Machine-learning estimates for materials that may not exist.

When Ti2Co3SnRh6O18 in R3, rhombohedral is calculated with ML-r2SCAN+U, the mean linear CTE at room temperature is 5.6 ×10⁻⁶ K⁻¹.

We ran ML-r2SCAN with HSE06's shift on a-(ZnO)0.84(SiO2)0.09(CaO)0.07 (remark: a learned potential made the glass; this method failed a lab check) and found that its predicted Tauc gap energy ET is 2.60 eV.

When Al0.1875Ga0.8125As0.625P0.375/InAs on In0.035Al0.965As(001) is calculated with ML-HSE06 + SOC (remark: this method failed a lab check), the VBO (Al0.1875Ga0.8125As0.625P0.375 relative to InAs) is -0.49 eV.

When YSc2Fe6Se6Cl2O24 in P1 is calculated with ML-r2SCAN+U+rVV10, the B0 is 55 GPa.

When Al0.9375Ga0.0625Sb/In0.125Ga0.875As0.125Sb0.875 on GaAs(001) is calculated with ML-HSE06 + SOC (remark: this method failed a lab check), the VBO (Al0.9375Ga0.0625Sb relative to In0.125Ga0.875As0.125Sb0.875) is -0.38 eV.

When the zinc silver arsenide ZnAg4As2 in P4mm, tetragonal is calculated with ML-r2SCAN meta-GGA, the formation energy from the elements is 0.04 eV/atom.

We ran ML-r2SCAN+rVV10 on a film of Al(111) (Fm-3m) on CdCN2(01-12) (R-3m) (remark: this method failed a lab check) and found that its work of separation W_sep is 0.89 J/m^2.

When La5Sb3 in P63/mcm is calculated with ML-r2SCAN meta-GGA, the mean linear CTE at room temperature is 11.5 ×10⁻⁶ K⁻¹.